Learned estimates of DFT results for known or invented materials:

At the ML-r2SCAN level, a (10-14) slab of Th2ZrTiC4 (thorium zirconium titanium carbide) in R-3m, #166 shows a γ_surf of 1.10 J/m^2. According to ML-r2SCAN, V(CO3)2 in C2/c, #15 has a formation energy per atom of -1.74 eV atom⁻¹. According to ML-r2SCAN+rVV10 with HSE06 band edges, a V_Se center in ZnIn2Se2Te2 in P1, #1 (defect formation energy minimized over growth conditions) (remark: further charges may be stable) has a defect formation energy E^f for a mid-gap Fermi level of 1.41 eV. According to ML-r2SCAN+rVV10, Im-3m Nb(110) on Fm-3m BaSe(100) (remark: this method failed a lab check) has an ideal work of separation of 1.11 J/m^2. At the ML-r2SCAN with HSE06 band edges level, a Ga_Si center in GaSiAsO5 in R3, #146 (defect formation energy minimized over growth conditions) (remark: further charges may be stable) shows a defect formation energy E^f for a mid-gap Fermi level of 0.49 eV. At the ML-r2SCAN with HSE06 band edges level, a VB2/c-BN(001) Schottky junction (remark: this method failed a lab check) shows an n-type SBH of 2.84 eV. According to ML-HSE06, a Ge_Cd center in CdInGeSb3 in P2_1, #4 (remark: further charges may be stable) has a (0/-) level relative to the valence band maximum of 0.58 eV. According to ML-HSE06, K2ZrO3 (potassium zirconium oxide) in C2/m, #12 has an estimated E_gap of 5.74 eV. At the ML model of a dielectric-dependent hybrid with spin–orbit coupling level, the interface of YInO3 with CaSnO3, coherently strained to (001)-oriented SrTiO3 (remark: this method failed a lab check) shows a ΔEv (YInO3 relative to CaSnO3) of 1.06 eV. According to ML-HSE06, C on P's site in MgP2 in P43212 (remark: further charges may be stable) has a (+/0) level relative to the valence band maximum of 0.35 eV. According to ML-PBEsol, Sr3Te7MoW in P-42m has an estimated E_gap of 0.00 eV. According to ML-r2SCAN+rVV10, CsKAg4Te2Se in C2/m, #12 has a modulus of elasticity in shear of 11.9 GPa. According to ML-r2SCAN, glassy Sb0.41Ge0.35S0.24 (remark: a learned potential made the glass) has a static dielectric constant of 29.7. According to ML-r2SCAN+rVV10, the Tl(0001)–ML HfSe2 interface has a rigid work of separation of 0.55 J/m^2. According to ML-r2SCAN+rVV10 with HSE06 band edges, Ag vacancy in Cs3CaTl6In2Ag3Br16 in P-1 (remark: further charges may be stable) has a (0/-) level relative to the valence band maximum of 0.51 eV. According to ML-r2SCAN+rVV10 with HSE06 band edges, Fm-3m Na2Te(111) deposited on Fd-3m Si(111), lattice match 2 has a ΔEv (Na2Te relative to Si) of -1.47 eV. At the ML-r2SCAN+rVV10 with HSE06 band edges level, R-3m PtCoO2(0001) on Pnma SrSnO3(101), fit 2 (remark: this method failed a lab check) shows an n-type SBH of 0.89 eV. According to ML-r2SCAN, the interface between crystalline CrN and amorphous Al2O3 (remark: a learned potential made the glass) has an unrelaxed work of adhesion of 1.50 J/m^2. At the ML-r2SCANh level, Zn3Sn3BAs7 in I-4, #82 shows a high-frequency dielectric constant of 12.0. According to ML-r2SCAN, melt-quenched amorphous Fe0.68Pt0.21La0.11 (remark: a learned potential made the glass) has an energy of formation from the elements of -0.11 eV atom⁻¹. At the ML-r2SCAN with HSE06's shift level, glassy Ag0.79Sb0.11Ge0.06Se0.04 (remark: a learned potential made the glass; this method failed a lab check) shows an estimated optical band gap Eg from the Tauc plot of 1.69 eV. At the ML-r2SCAN level, a (112) slab of intermetallic Ti5Ni4Sn in I4/mmm, #139 shows an E_vac − EF of 3.83 eV. At the ML-r2SCAN level, Ba3InSn2 in P4/mmm shows an unscreened plasma frequency of 3.70 eV. At the ML-r2SCAN level, a (100) slab of MgZr3C4 (magnesium zirconium carbide) in I4/mmm, #139 shows an E_ads(F) from r2SCAN of -1.42 eV.